Surrogate-model predictions for real and hypothetical materials:

Ga–Ti–Zr–O glass (19.4 at.% Ga, 10.6 at.% Ti, 6.6 at.% Zr and 63.4 at.% O)
functional: ML-r2SCAN+rVV10
remark: a learned potential made the glass
average cation coordination: 5.23

Na6I5F (C2/m)
functional: ML-r2SCAN+rVV10 shifted to the HSE06 gap
photon energy at which the direct absorption coefficient reaches 10 μm⁻¹: 5.61 eV

rubidium orthoborate (Rb3BO3) (Cmcm), calculated at 300 K
functional: ML-DFT-r2SCAN
volumetric specific heat at constant volume: 1.72 MJ/(m³ K)

Ba3CaAg3 (P63/mmc)
functional: ML-DFT-r2SCAN
unscreened intraband plasma energy: 2.15 eV

Co4P2O (I4/mmm)
functional: ML-r2SCAN+rVV10
D(EF): 0.426 per eV per atom

RaCrW2O8 (P-3m1)
functional: ML-r2SCAN+U
valence-band density-of-states effective mass: 5.0 mₑ

Sr2OSe (Pnma)
functional: ML-r2SCAN+rVV10 shifted to the HSE06 gap
Abbe's number: 17.1

Na2ZnB6 (Pbcn)
functional: ML-DFT-r2SCAN
D(EF): 0.122 per eV per atom

Hf10Ga5Si3Sn2 (P21/m)
functional: ML-DFT-r2SCAN
CIE L*: 75.0

LuZr3F15 (P-1)
functional: ML-r2SCAN + SOC
spin splitting of the valence band: 0.00 meV

Pb3Ga3SbGe2O14 (P321)
functional: ML-DFT-r2SCAN
electron effective mass in the ab plane: 0.44 mₑ

Nb3Ni6Pd5W5 (C2/c)
functional: ML-DFT-r2SCAN
vibrational Helmholtz energy A_vib at 50 K: 31.6 meV atom⁻¹

Pd7ZnSb2 (I4/mmm)
functional: ML-DFT-r2SCAN
volume-specific absorption cross-section σ_abs/V of a small sphere in H₂O (700–1350 nm): 4.87 μm²/μm³

CaPd2AlZn (I4mm)
functional: ML-DFT-r2SCAN
sound velocity vT (shear mode): 2.00 km s⁻¹

Ta3In12AgPt3 (P21/m)
functional: ML-DFT-r2SCAN
interband ε2 at 0.5 eV: 66

NaNiTeO6 (P312)
functional: ML-DFT-r2SCAN
lattice contribution to the static dielectric constant: 4.28

SrZrAl4Zn2N7 (Pnna)
functional: ML-DD-r2SCANH with spin-orbit coupling
lowest direct band-to-band transition energy minus band gap in DD-r2SCANH: 0.070 eV

La2WO6 (P212121), Nb dopant on a W site
functional: ML-DD-RSH-CAM
remark: further charges may be stable
(-1/0) charge transition level below the CBM: 4.06 eV

ScAs3O9 (Cc)
functional: ML-r2SCAN shifted to the HSE06 gap
589 nm refractive index: 1.73

CsLiCeNbO6 (C2/c)
functional: ML-r2SCAN shifted to the HSE06 gap
photon energy at which the direct absorption coefficient reaches 1 μm⁻¹: 3.79 eV

Cd2SnGeP4 (I-4)
functional: ML-DFT-r2SCAN
bulk-to-shear modulus ratio: 2.00

CaMnGe2O6 (C2/c), at 300 K
functional: ML-r2SCAN+U
heat-capacity-weighted anharmonic linewidth-to-frequency ratio in percent: 2.17

Co9Ni3P8 (P2/c)
functional: ML-DFT-r2SCAN
modulus of elasticity: 266 GPa

CoUF6 (P42/m)
functional: ML-r2SCAN+U
largest local moment: 2.70 μB